Properties predicted by machine learning for known or invented materials (not calculations)

Zr5Ge3/InGaAs2(110) Schottky junction / ML-r²SCAN / areal energy density of the interface: 0.16 J m⁻²
ErNiO3 (P21/c) / ML-r²SCAN+U / G: 93 GPa
GaFe3O6 (P-1), N substituting for O / ML-HSE (remark: further charges may be stable) / donor level (+1/0) above E_v: 0.92 eV
ordered Hf0.75Ti0.25PdSn (P-43m) / ML-r²SCAN / bulk modulus B_0: 131 GPa
TbFe2Al2C (Cmmm) / ML-r²SCAN / bulk modulus B_0: 121 GPa
IrPt2Cu (R-3m) / ML-r²SCAN / G: 103 GPa
CaMnZnP2 (P21/c), As on Mn's site / ML-HSE (remark: further charges may be stable) / acceptor level (0/−1) above E_v: 1.13 eV
glassy Y0.54Al0.28Si0.18O1.59 / ML-HSE (remark: a learned potential made the glass) / estimated E_g (with band tails): 5.36 eV
Ca3ZrGa3Ag7Rh3 (Imm2) / ML-r²SCAN / plasma energy: 3.45 eV
orthorhombic RuSb2(010)/cubic ZnGa2O4(110) heterointerface / ML-r²SCAN+rVV10 with HSE06 band edges / valence band offset (RuSb2 relative to ZnGa2O4): 2.88 eV
cubic YPd3(110)/cubic ScPtSb(110) contact, lattice match 2 / ML-r²SCAN+rVV10 with HSE06 band edges (remark: this method failed a lab check) / Schottky barrier to the conduction band: 0.94 eV
Ca (Im-3m), isolated Mn impurity / ML-r²SCAN / enthalpy of solution from the pure element: 0.73 eV
film of crystalline MoNb on a-HfSiO4, with 4.5 interfacial O atoms per nm² / ML-r²SCAN (remark: a learned potential made the glass) / work of adhesion W_ad for rigid separation: 1.63 J m⁻²
amorphous Zr66Nb34 oxide / ML-r²SCAN+rVV10 (remark: a learned potential made the glass) / energy of formation: -3.36 eV per atom
Tl(0001)/LiTaO3(11−20) (lithium niobate type) / ML-r²SCAN+rVV10 with HSE06 band edges / Schottky barrier to the conduction band: 0.88 eV
amorphous Ga60In30Zn10 oxide / ML-r²SCAN+rVV10 (remark: a learned potential made the glass) / energy of formation: -1.90 eV per atom
Ti6Ir5Cu (Cmmm) / ML-r²SCAN / plasma energy: 3.92 eV
crystalline Au3Co on amorphous HfO2 / ML-r²SCAN (remark: a learned potential made the glass) / work of adhesion W_ad for rigid separation: 0.87 J m⁻²
Na2HfWO6 (Pna21), neutral O vacancy, O-rich / ML-r²SCAN / ΔE_f: 5.71 eV
ScAl2O3(OH) (P21/c) / ML-r²SCAN+D4 / G: 102 GPa
Y3ScS6 (Ia-3), S migration by the vacancy mechanism, charge: -2, path: the easiest / ML-HSE06 on a learned potential's paths / migration barrier E_m: 1.21 eV
Ba13Nb14O42 (P-1) / ML-r²SCAN / bulk modulus B_0: 183 GPa
tetragonal Th2N2Te(101)/monoclinic La2Si2O7(011) heterointerface / ML-r²SCAN+rVV10 with HSE06 band edges / valence band offset (Th2N2Te relative to La2Si2O7): 3.15 eV
Sr10Cu5Pt3Au2 (P2) / ML-r²SCAN / plasma energy: 2.40 eV
La3Ga5O12 (110) surface (Ia-3d) / ML-r²SCAN / ionization potential: 5.83 eV
AgK2TcO4 (I-42m) / ML-r²SCAN / CBM effective mass: 1.64 m_0
Al0.1875Ga0.8125As0.625P0.375/Si0.40625Ge0.59375 on Si0.75Ge0.25(001) / ML-HSE06 + SOC (remark: this method failed a lab check) / conduction band offset (Si0.40625Ge0.59375 relative to Al0.1875Ga0.8125As0.625P0.375): -0.22 eV
EuSi2/GaN(10-10) Schottky junction / ML-r²SCAN with HSE06 band edges (remark: this method failed a lab check) / Schottky barrier to the conduction band: 0.74 eV
Na3Li3HgBr8 (R-3m) / ML-r²SCAN+rVV10 / valence-band hole effective mass: 1.97 m_0
Hg0.5Zn0.5Se0.5Te0.5/In0.1875Al0.8125Sb heterostructure on a (001) In0.125Al0.875Sb substrate / ML-HSE06 + SOC (remark: this method failed a lab check) / valence band offset (Hg0.5Zn0.5Se0.5Te0.5 relative to In0.1875Al0.8125Sb): -0.29 eV
orthorhombic TaVO5(101) on top of cubic TiIr3(111) / ML-r²SCAN+rVV10 (remark: this method failed a lab check) / work of separation: 1.64 J m⁻²
film of Ti3V on a-Al2O3 / ML-r²SCAN (remark: a learned potential made the glass; this method failed a lab check) / EWF: 3.70 eV